Estimates for ideal, clean interfaces

Formula	Functional	Remark	Work of separation W_sep [J m⁻²]
AuZn(110) with a TaB(010) overlayer	ML-estimated r2SCAN+rVV10	-	3.62
TaB2(0001) with an YPt2(111) overlayer	ML-estimated r2SCAN+rVV10	-	4.85
Fm-3m Rb2PbCl6(110) on Cmcm SnSe(111)	ML-estimated r2SCAN+rVV10	-	0.37
P-6m2 MoP(10-11) on P-3m1 SrMg2Sb2(0001)	ML-estimated r2SCAN+rVV10	this method failed a lab check: work of separation	1.92